Neural-network predictions (not calculations):

At the ML-r2SCAN+rVV10 shifted to the HSE06 gap level, tetragonal K₁₄Li₇Th₃As₁₁ (I4̄2m, No. 121) shows a predicted absorption edge offset above E_g of 0.330 eV.

According to ML-r2SCAN+rVV10 shifted to the HSE06 gap, tetragonal Sr₂Ca₂Sb₂O (I4/mmm, No. 139) has a predicted absorption edge offset above E_g of 0.073 eV.

According to ML-r2SCAN shifted to the HSE06 gap, monoclinic Na₄InF₇ (C2/m, No. 12) has a predicted absorption edge offset above E_g of 0.240 eV.

At the ML-r2SCAN shifted to the HSE06 gap level, trigonal SrPaNbO₆ (P3̄1c, No. 163) shows a predicted absorption edge offset above E_g of 0.104 eV.